Approximate values from a learned model for possibly hypothetical materials (not simulated directly)

According to ML-r²SCAN+U, Mg3Ni2O5 (magnesium nickel oxide) (P-1) has a bulk modulus of elasticity of 183 GPa.

According to ML-r2SCAN meta-GGA, Cs2NaSr3Gd9O18 (P-1) has a bulk modulus of elasticity of 76 GPa.

According to ML-r²SCAN+U, Lu5P2Sr12 (C2) has a bulk modulus of elasticity of 21 GPa.

According to ML-r²SCAN+rVV10, Ca6RhAs2 (calcium rhodium arsenide) (P-62m) has a bulk modulus of elasticity of 44 GPa.